Surrogate-model predictions

- cubic Li$_2$Se(111) with a hexagonal Mg(10-11) overlayer: ML-predicted r²SCAN+rVV10 (remark: this method failed a lab check: work of separation) work of separation 0.32 J/m²
- cubic PrN(100) with a rhombohedral Ni$_3$Se$_2$(10-11) overlayer: ML-predicted r²SCAN+rVV10 (remark: this method failed a lab check: work of separation) work of separation 1.1 J/m²
- kagome CoSn(0001) with a tetragonal TiAl$_3$(101) overlayer: ML-predicted r²SCAN+rVV10 work of separation 3.98 J/m²
- cubic ScPt$_3$(111) with a cubic PtAl(110) overlayer: ML-predicted r²SCAN+rVV10 work of separation 3.32 J/m²
- Cu(111)/Si-terminated 312 MAX-structured Ti$_3$SiC$_2$(0001) stack: ML-predicted r²SCAN+rVV10 (remark: this method has passed no lab check, and failed one on pairs that react) work of separation 3.37 J/m²
- monoclinic BiO$_2$(111) with an orthorhombic Pt$_3$Ge$_2$(100) overlayer: ML-predicted r²SCAN+rVV10 (remark: this method failed a lab check: work of separation) work of separation 2.38 J/m²
- orthorhombic antiperovskite Ba$_3$GeO(010) with a tetragonal BaMoO$_4$(112) overlayer: ML-predicted r²SCAN+rVV10 work of separation 0.93 J/m²
- monoclinic Sc$_2$Si$_2$O$_7$(110) with a delafossite PtCoO$_2$(01-12) overlayer: ML-predicted r²SCAN+rVV10 (remark: this method failed a lab check: work of separation) work of separation 0.91 J/m²
- hexagonal Hf(10-10) with a tetragonal Zr$_2$Ni(110) overlayer: ML-predicted r²SCAN+rVV10 work of separation 3.52 J/m²
- Fm-3m Al(100) on Pa-3 PdAs2(100): ML-predicted r²SCAN+rVV10 work of separation 1.73 J/m²
- rhombohedral Sb$_2$TeSe$_2$(0001) with a C15 MgCu$_2$(100) overlayer: ML-predicted r²SCAN+rVV10 (remark: this method failed a lab check: work of separation) work of separation 1.45 J/m²
- Fd-3m HfMo2(110) on Fm-3m CsF(110): ML-predicted r²SCAN+rVV10 (remark: this method failed a lab check: work of separation) work of separation 0.94 J/m²
- B2 VTc(110) with a tetragonal Sn(110) overlayer: ML-predicted r²SCAN+rVV10 work of separation 3.2 J/m²
- tetragonal Hf$_5$Te$_4$(110) with a hexagonal La(0001) overlayer: ML-predicted r²SCAN+rVV10 work of separation 1.59 J/m²
- cubic VH$_2$(111) with a cubic MgPd(111) overlayer: ML-predicted r²SCAN+rVV10 work of separation 2.09 J/m²
- Cu(001)/scheelite-structured LiYF$_4$(112) stack: ML-predicted r²SCAN+rVV10 (remark: this method failed a lab check: a work of adhesion's change between two substrates) work of separation 0.47 J/m²
- hexagonal NiAs(10-10) with an orthorhombic PdGe(111) overlayer: ML-predicted r²SCAN+rVV10 work of separation 1.68 J/m²
- rhombohedral Cs$_2$O(10-14) with a tetragonal CuAl$_2$(110) overlayer: ML-predicted r²SCAN+rVV10 (remark: this method failed a lab check: work of separation) work of separation 1.31 J/m²
- Ca(111)/ZrO2-terminated cubic perovskite-structured BaZrO$_3$(001) stack: ML-predicted r²SCAN+rVV10 (remark: this method failed a lab check: a work of adhesion's change between two substrates) work of separation 1.23 J/m²
- Fm-3m TbN(100) on Ia-3 Sc2O3(100): ML-predicted r²SCAN+rVV10 work of separation 1.53 J/m²
- tetragonal CuGaS$_2$(110) with a cubic Ar(100) overlayer: ML-predicted r²SCAN+rVV10 work of separation 0.15 J/m²
- Ca(001)/B-terminated CuAl2-structured Mo$_2$B(001) stack: ML-predicted r²SCAN+rVV10 (remark: this method has passed no lab check, and failed one on pairs that react) work of separation 2.48 J/m²
- tetragonal Nb$_5$Se$_4$(110) with a tetragonal TaO$_2$(110) overlayer: ML-predicted r²SCAN+rVV10 work of separation 0.86 J/m²
- rhombohedral MoB$_2$(10-14) with a L12 HfIr$_3$(100) overlayer: ML-predicted r²SCAN+rVV10 work of separation 4.67 J/m²
- tetragonal ZrO$_2$(101) with a hexagonal C(0001) overlayer: ML-predicted r²SCAN+rVV10 (remark: this method failed a lab check: work of separation) work of separation 0.35 J/m²
- fcc Pb(111) with an A15 Nb$_3$Te(111) overlayer: ML-predicted r²SCAN+rVV10 work of separation 2.24 J/m²
- tetragonal SrHCl(001) with a monoclinic TiO(201) overlayer: ML-predicted r²SCAN+rVV10 (remark: this method failed a lab check: work of separation) work of separation 0.46 J/m²
- β-ThCl$_4$(001) with a tetragonal Sr$_3$Ti$_2$O$_7$(001) overlayer: ML-predicted r²SCAN+rVV10 work of separation 0.87 J/m²
- cubic TaIr$_3$(111) with a trigonal TiSe$_2$(0001) overlayer: ML-predicted r²SCAN+rVV10 work of separation 1.59 J/m²
- rhombohedral CrBr$_3$(0001) with a trigonal MgCl$_2$(0001) overlayer: ML-predicted r²SCAN+rVV10 work of separation 0.21 J/m²
- orthorhombic Ir$_2$Si(100) with a hexagonal Hf$_5$Ge$_3$(10-10) overlayer: ML-predicted r²SCAN+rVV10 work of separation 5.66 J/m²
- tetragonal ZrH$_2$(112) with an orthorhombic NiSi(111) overlayer: ML-predicted r²SCAN+rVV10 work of separation 2.9 J/m²